Estimates only: a machine-learned model predicted what each named method would give, and no value below is a calculation or measurement. Some random noise has been added.

We report the ML-estimated r2SCAN film-substrate work of separation (including relaxation, with the impurity remaining on the surface where it is more stable) for Ru(0001) in contact with YVO4(100) (zircon structure) across an interface containing Si at a coverage of 3/4 ML (remark: not checked against measurements) as 0.85 J/m2.
Going by ML-estimated HSE06, the binding energy (drop in energy from two distant neutral defects to one neutral pair) for the B-on-In substitution as a nearest neighbour of a single Cr interstitial in bixbyite In2O3 should be 2.7 eV.
Method: ML-estimated HSE06; property: pair binding strength (energy by which the neutral pair lies below its separate neutral constituents); structure: the first-neighbour pair formed by an extra W atom between lattice sites and an interstitial Ni atom in Si; value: about 1.1 eV.
In the ML-estimated HSE06 description of a cluster of three Zn substituted next to a vacancy in Ge (Fd-3m), the total binding energy (neutral cluster relative to all its separate neutral parts, positive if bound) is 2.6 eV.
If you need the segregation energy (energy change on moving the dopant from inside the semiconductor to its most stable interface site) for substitutional C where amorphous Sn0.6Zn0.4O1.6 meets Si(001) (remark: an idealized interface; a learned potential made the glass), ML-estimated r2SCAN gives -1.0 eV.
For the defect-pair binding energy for substitutional Cu on the Ce site immediately neighbouring interstitial Fe in fluorite CeO2 (remark: all defects neutral), the ML-estimated HSE06 value is 4.87 eV.
The ML-estimated r2SCAN number for the best-site segregation energy of substitutional Sb at the boundary between Ge(111) and a film of Gd3Si5 (remark: an idealized interface) is -0.84 eV.
The relaxed adhesion energy (work per area to split the interface, minimized over which surface keeps the impurity) obtained with ML-estimated r2SCAN+rVV10 for the Au(111)/B-ended aluminium diboride-type TiB2(0001) stack with a sheet density of 1.8e14 C atoms per cm² between the layers (remark: this method has passed no lab check, and failed one on pairs that react) is 2.8 J/m2.
System: C substituting for Si placed at the V (bcc)-on-Si(110) interface (remark: an idealized interface); functional: ML-estimated r2SCAN; dopant segregation energy (best interface site relative to the semiconductor interior, negative if the interface is preferred): -1.9 eV.
The ML-estimated r2SCAN number for the relaxed separation energy per unit area of the Ti(0001)-on-ZnF2(100) (rutile structure) interface carrying 11.0 atoms/nm² of C (remark: not checked against measurements) is 1.77 J/m².
